# Surrogate-model predictions for known or invented materials (not simulated directly)

With ML-r2SCAN with HSE06 band edges, we obtain for a Te interstitial (Te_i) in O9SrTe4 (space group No. 15) (under the most favorable growth conditions for the defect) (remark: further charges may be stable) a ΔH_f (E_F = E_VBM + E_g/2) of 2.9 eV.

Calculations on interstitial Al in Cu2SiSe3 (space group P21/c) with an ML model of the study of a defect (r2SCAN+rVV10, against HSE06's band edges) (remark: further charges may be stable) yield a defect formation enthalpy at mid-gap E_F under the growth conditions most favourable to the defect of 3.4 eV.

Calculations on a Cu atom occupying a Mg lattice site (CuMg) in BiMgO5P (space group No. 14) with an ML model of the study of a defect (r2SCAN, against HSE06's band edges, with one trapped carrier's self-interaction removed) (remark: further charges may be stable) yield a defect formation enthalpy at mid-gap E_F under the growth conditions most favourable to the defect of 0.3 eV.

With ML-r2SCAN+rVV10 with HSE06 band edges, we obtain for a Sr atom occupying a Cs lattice site (SrCs) in Cs2P2Sn (space group No. 72) (under the most favorable growth conditions for the defect) (remark: further charges may be stable) a ΔH_f (E_F = E_VBM + E_g/2) of 0.9 eV.

Calculations on the H interstitial (H_i) in AgAsGa2Se2 (space group No. 119) (under the most favorable growth conditions for the defect) with ML-r2SCAN+rVV10 with HSE06 band edges (remark: further charges may be stable) yield a ΔH_f (E_F = E_VBM + E_g/2) of 1.5 eV.

Calculations on a Si atom occupying a Ga lattice site (SiGa) in Ga2S4Zn (space group No. 82) (under the most favorable growth conditions for the defect) with ML-r2SCAN with HSE06 band edges (remark: further charges may be stable) yield a ΔH_f (E_F = E_VBM + E_g/2) of 0.2 eV.

With ML-r2SCAN+rVV10 with HSE06 band edges, we obtain for antisite vanadium on the Cu sublattice in Cu3S4V (space group No. 215) (under the most favorable growth conditions for the defect) (remark: further charges may be stable) a ΔH_f (E_F = E_VBM + E_g/2) of 1.6 eV.

Calculations on Te on N's site in BeSiN2 (space group Pna21) (in the growth that favours it most) with ML-r2SCAN with HSE06 band edges (remark: further charges may be stable) yield a ΔH_f (E_F = E_VBM + E_g/2) of 6.4 eV.

Calculations on Ba on Sr's site in SrHfN2 (space group R-3m) (in the growth that favours it most) with ML-r2SCAN with HSE06 band edges (remark: further charges may be stable) yield a ΔH_f (E_F = E_VBM + E_g/2) of 0.7 eV.

Calculations on antisite Te on the Al sublattice (TeAl) in Al3As2AuTe2 (space group No. 115) (under the most favorable growth conditions for the defect) with ML-r2SCAN+rVV10 with HSE06 band edges (remark: further charges may be stable) yield a ΔH_f (E_F = E_VBM + E_g/2) of 2.0 eV.

Calculations on a Pd atom occupying a Si lattice site (PdSi) in Ca2Mg3N12Si6Zn (space group No. 115) with an ML model of the study of a defect (r2SCAN+rVV10, against HSE06's band edges, with one trapped carrier's self-interaction removed) (remark: further charges may be stable) yield a defect formation enthalpy at mid-gap E_F under the growth conditions most favourable to the defect of 5.3 eV.

With ML-r2SCAN with HSE06 band edges, we obtain for a Zn atom occupying a Ga lattice site (ZnGa) in ordered Ga0.5Al0.5As (space group No. 122) (under the most favorable growth conditions for the defect) (remark: further charges may be stable) a ΔH_f (E_F = E_VBM + E_g/2) of -0.2 eV.

Calculations on an As atom occupying a Si lattice site (AsSi) in B2Ca3GeO10Si (space group No. 167) with an ML model of the study of a defect (r2SCAN, against HSE06's band edges) (remark: further charges may be stable) yield a defect formation enthalpy at mid-gap E_F under the growth conditions most favourable to the defect of 0.9 eV.

With ML-r2SCAN with HSE06 band edges, we obtain for Ag on Sr's site in Sr3CaO4 (space group Cmmm) (in the growth that favours it most) (remark: further charges may be stable) a ΔH_f (E_F = E_VBM + E_g/2) of 0.5 eV.

With an ML model of the study of a defect (r2SCAN, against HSE06's band edges), we obtain for a Co atom occupying a Cu lattice site (CoCu) in CsCu2KSTe (space group No. 59) (remark: further charges may be stable) a defect formation enthalpy at mid-gap E_F under the growth conditions most favourable to the defect of 1.0 eV.

With ML-r2SCAN with HSE06 band edges, we obtain for a C atom occupying an O lattice site (C_O) in K3O3SV (space group No. 11) (under the most favorable growth conditions for the defect) (remark: further charges may be stable) a ΔH_f (E_F = E_VBM + E_g/2) of 4.2 eV.

Calculations on a missing Li atom (VLi) in B4HLi2N5 (space group No. 62) (under the most favorable growth conditions for the defect) with ML-r2SCAN with HSE06 band edges (remark: further charges may be stable) yield a ΔH_f (E_F = E_VBM + E_g/2) of 1.1 eV.

Calculations on an Al atom occupying a Zn lattice site (AlZn) in As2Bi6O15Zn (space group No. 5) (under the most favorable growth conditions for the defect) with ML-r2SCAN with HSE06 band edges (remark: further charges may be stable) yield a ΔH_f (E_F = E_VBM + E_g/2) of -0.4 eV.

With ML-r2SCAN with HSE06 band edges, we obtain for antisite Li on the Si sublattice (LiSi) in CdLi2Se4Si (space group No. 121) (under the most favorable growth conditions for the defect) (remark: further charges may be stable) a ΔH_f (E_F = E_VBM + E_g/2) of 1.7 eV.

Calculations on a N atom occupying an O lattice site (NO) in Li5O5Ta (space group No. 12) (under the most favorable growth conditions for the defect) with ML-r2SCAN with HSE06 band edges (remark: further charges may be stable) yield a ΔH_f (E_F = E_VBM + E_g/2) of 1.0 eV.

With ML-r2SCAN with HSE06 band edges, we obtain for a Fe atom occupying a Ga lattice site (FeGa) in AgGaP4Si2 (space group No. 121) (under the most favorable growth conditions for the defect) (remark: further charges may be stable) a ΔH_f (E_F = E_VBM + E_g/2) of 1.0 eV.

Calculations on Ca on Ru's site in Sr5Ca5Ru6O22 (space group Cc) (in the growth that favours it most) with ML-r2SCAN with HSE06 band edges (remark: further charges may be stable) yield a ΔH_f (E_F = E_VBM + E_g/2) of 1.9 eV.

Calculations on the H interstitial (H_i) in ordered ZnSe0.2S0.8 (space group No. 119) (under the most favorable growth conditions for the defect) with ML-r2SCAN with HSE06 band edges (remark: further charges may be stable) yield a ΔH_f (E_F = E_VBM + E_g/2) of 2.1 eV.

With ML-r2SCAN+rVV10 with HSE06 band edges, we obtain for Fe on Ge's site in GeSe (space group Pnma) (in the growth that favours it most) (remark: further charges may be stable) a ΔH_f (E_F = E_VBM + E_g/2) of 1.1 eV.